Within ML-DD-RSH-CAM, Mn on In's site in Ba2BiInSe5 (Cmc21) (remark: further charges may be stable) is found to have a transition level above valence band (+1/0) of 0.0 eV.
Within ML-r2SCAN+rVV10 with HSE06 band edges, a zirconium atom occupying a holmium lattice site (ZrHo) in Ho$_2$HfS$_5$ (No. 62) (remark: further charges may be stable; 4f levels left out) is found to have a transition level above valence band (+1/0) of 1.7 eV.
The yttrium self-interstitial (Y$_\text{i}$) in Y$_6$TaO$_{12}$ (No. 148) was studied in ML-DFT-HSE06 (remark: further charges may be stable), where its transition level above valence band (+1/0) equals 1.6 eV.
A carbon atom occupying an arsenic lattice site (CAs) in SrAs (No. 189) was studied in ML-r2SCAN+rVV10 with HSE06 band edges (remark: further charges may be stable), where its transition level above valence band (+1/0) equals 0.5 eV.
Within ML-r2SCAN with HSE06 band edges, Nb on Hf's site in Hf3ZrO8 (P-1) (remark: further charges may be stable) is found to have a transition level above valence band (+1/0) of 3.7 eV.
A fluorine atom occupying a sulfur lattice site (FS) in As$_2$S$_3$ (arsenic(III) sulfide) (No. 2) was studied in ML-r2SCAN+rVV10 with HSE06 band edges (remark: further charges may be stable), where its transition level above valence band (+1/0) equals 1.0 eV.
Within ML-DD-RSH-CAM, Fe on Ta's site in CsNaLaTaO5 (P4/nmm) (remark: further charges may be stable) is found to have a transition level above valence band (+1/0) of 1.4 eV.
Within ML-DFT-HSE06, a lanthanum atom occupying a mercury lattice site (LaHg) in Hg$_2$Ge$_2$AsP$_3$ (No. 5) (remark: further charges may be stable) is found to have a transition level above valence band (+1/0) of 0.5 eV.